Estimates, from a fitted model

compound | ML-estimated C_12 [GPa]
P0.86Co0.14: 44
Cu5Sn2: 80
RbCl0.77Br0.23: 6.6
CoCrTi: 130
O4SiSn2: 29
AlHoPdSn2: 65
Li0.94Na0.06F: 39
Zn0.7104Ni0.0296Fe0.18Mg0.08Al1.99O4 (space group Fd-3m, #227): 170
LaH0.6I2.4: 18
Zn0.6Ni0.4O: 130
H2O2Sr: 29
CuTiMg: 51
Cu0.1Cd0.9F2: 67
Al0.64F0.16Co6.32W0.88: 170
molybdenum monocarbide: 220
Sr3CuF8: 48
LaSc2: 32
AlMnPd2: 130
Tl2AgBiCl6: 21
GePt3: 190
Li2Pt2Tm: 74
Fe0.9Rh1.1P: 150
NbC0.98H0.02: 130
La0.75Y0.25Au0.913Zn2: 59
Ir0.972Au0.028: 250
Re3Si: 240
Cd2Ge (space group Fm-3m): 38
Mn0.11Fe0.89: 100
Rb2Ca2AgBiCl10: 16
Fe0.8075Mn0.1425O: 120
Fe2O9Pb3Sr: 100
V0.95As0.05: 130